NbSe2/BiOBr monolayer was studied in ML-r2SCAN+rVV10 with HSE06 band edges (remark: this method failed a lab check), where its electron barrier equals 0.87 eV.

Fe(110)/WS2 monolayer was studied in ML-r2SCAN+rVV10 with HSE06 band edges (remark: this method failed a lab check), where its electron barrier equals 0.78 eV.